| Compound | Functional | Remark | ΔE_f [eV per atom] |
|---|---|---|---|
| glassy Si78H22 (2.139 g/cc) | ML-r²SCAN+rVV10 | a learned potential made the glass | 0.24 |
| glassy (ZnO)0.658(In2O3)0.266(SiO2)0.076 | ML-r²SCAN+rVV10 | a learned potential made the glass | -1.76 |
| amorphous Cu72Zn28 oxide | ML-r²SCAN+rVV10 | a learned potential made the glass | -1.18 |
| amorphous Ge82C13Pd5 at 1.387 g/cm³ | ML-r²SCAN+rVV10 | a learned potential made the glass | 0.42 |